A fitted model's guesses for possibly hypothetical materials

ML-r2SCAN meta-GGA run on trigonal Th4Mg3ZnAs4N4 [P3m1, No. 156], neutral nitrogen vacancy, N-rich finished: formation energy = 4.12 eV
ML-r2SCAN meta-GGA run on cubic MgCr4Se8 [F-43m, No. 216] finished: formation energy = -0.83 eV/atom